# Predictions of a model fitted to DFT (not simulated directly)

an ML model of a learned potential run on amorphous Sb18Se82 finished: density = 4.69 g/cc
ML-r²SCAN run on monoclinic La8NiGa2 in C2/m finished: bulk elastic modulus = 36.3 GPa
ML-HSE06 run on triclinic As9S7 in P1, native S interstitial (remark: further charges may be stable) finished: E(+/0) - E_VBM = 0.29 eV
ML-r²SCAN run on orthorhombic La2AgGa3 in Fmmm finished: bulk elastic modulus = 68 GPa
ML-r²SCAN run on monoclinic Si3GeO2(PO4)2 in P21/m, neutral O vacancy defect, O-rich chemical potentials finished: defect formation energy = 4.32 eV
ML-r²SCAN run on orthorhombic Zn3HfTh2N6 in Amm2 finished: conduction-band effective mass = 0.58 m_0
ML-r2SCAN+U run on monoclinic Mn4GeO7 in P21 finished: conduction-band effective mass = 3.0 m_0
ML-HSEsol run on monoclinic La2YNb2SbO12 in C2/c finished: static relative permittivity = 19.6
ML-r²SCAN run on tetragonal Pd4Ir5Zn in P4/mmm finished: unscreened plasma frequency = 5.97 eV
ML-r²SCAN run on trigonal Ba2C12HF in P3m1 finished: shear modulus μ = 77 GPa
an ML model of a dielectric-dependent hybrid with spin–orbit coupling run on PbTiO3/KNb0.5Ta0.5O3 on a (001) NaNbO3 substrate (remark: this method failed a lab check) finished: conduction band lineup (KTa0.5Nb0.5O3 measured from PbTiO3) = -0.29 eV
ML-r2SCAN+rVV10 run on 2H-NaTaS2, temperature: 300 finished: r2SCAN-BTE orientationally averaged lattice thermal conductivity at room temperature in the isotopically pure limit = 17.2 W/(m·K)
ML-r2SCAN with HSE06 band edges run on ZrRu/α-Ga2O3(0001) contact (remark: this method failed a lab check) finished: n-type SBH = 0.22 eV
ML-r2SCAN, quasi-harmonic to first order run on monoclinic ordered Al0.875Sc0.125N in Cm finished: mean linear thermal expansion coefficient at room temperature from r2SCAN = 3.1 ×10⁻⁶ K⁻¹
an ML model of the study of a defect (r2SCAN, against HSE06's band edges) run on SnSiO4 in I-42m, interstitial O (remark: further charges may be stable) finished: energy of formation of the defect with the Fermi energy at the gap centre, in the growth limit that favours it = 3.40 eV
ML-HSE06 on a learned potential's paths run on Ba3SmRhO6 in R-3c, Ba migration by the vacancy mechanism, charge: 2, path: the easiest finished: diffusion energy barrier = 1.65 eV
ML-r2SCAN+rVV10 with HSE06 band edges run on CoAl(110)/BaO(001) interface finished: n-type SBH = 1.83 eV
ML-r²SCAN run on RbK(OH)Cl in P21/m finished: average linear thermal expansion coefficient at room temperature = 31.2 ×10⁻⁶ K⁻¹
ML-r²SCAN run on BeZnAu4O8 in Pnma, (101) surface finished: ionization potential (IP) = 6.51 eV
ML-r2SCAN with HSE06's shift run on non-crystalline Ge–Sb–Se (30 at.% Ge, 13 at.% Sb and 57 at.% Se) (remark: a learned potential made the glass; this method failed a lab check) finished: predicted E_g (Tauc) = 1.22 eV
ML-r2SCAN+rVV10 run on Pb in C2/m, dilute Sb solute finished: dissolution energy from the elemental solute = 0.09 eV
ML-r2SCAN with HSE06 band edges run on ErGa2 on AlGaN2(000-1) (remark: this method failed a lab check; 4f levels left out) finished: n-type SBH = 1.81 eV
ML-r²SCAN run on orthorhombic BaCu7C8N9O7 in Pnma (remark: without LO-TO splitting) finished: maximum zone-center phonon frequency (no LO-TO splitting) = 2210 cm^-1
ML-r2SCANh run on orthorhombic KLi2Ga2Ge7As3 in Cmc21 finished: predicted E_g = 0.97 eV